Estimated by a model fitted to DFT

{"formula": "BP(110) covered by Hf₂N₂S(0001)", "xc": "ML-predicted r²SCAN+rVV10", "W_sep [J m⁻²]": 1.56}
{"formula": "NiSb₂(010) covered by Ti₂AlN(0001)", "xc": "ML-predicted r²SCAN+rVV10", "W_sep [J m⁻²]": 2.99}